Estimated by a model fitted to DFT

compound, system, theory, remark, transition level above valence band (+2/+1) [eV]
wurtzite ZnO, one Fe atom in place of a host Zn atom as a nearest neighbour of Be substituting for Zn, ML-HSE06, shallow levels aren't counted, 0.07